Machine-learning estimates, not calculations

formula  space group  system  functional  remark  (2+/3+) CTL below the CBM [eV]
monoclinic HfO2  P21/c  La on Hf's site next to interstitial Fe  ML-predicted DFT-HSE06  shallow levels aren't counted  4.67